Estimates for ideal, clean interfaces

ML-r2SCAN+rVV10 run on IrO2 (100) covered by Zr (0001) (remark: this method has passed no lab check, and failed one on pairs that react) finished: work of interfacial separation per unit area = 6.3 J/m2
ML-r2SCAN+rVV10 run on HfO2 (010) (Pbca) with a TiTc (110) overlayer (remark: this method failed a lab check: work of separation) finished: interface separation energy = 2.7 J/m2
ML-r2SCAN+rVV10 run on R-3m PtCoO2(0001) on Pm-3m TmTl(100) finished: interface separation energy = 5.8 J/m2
ML-r2SCAN+rVV10 run on ScPO4 (100) covered by Pb (001) (remark: this method failed a lab check: a work of adhesion's change between two substrates) finished: work of interfacial separation per unit area = 0.4 J/m2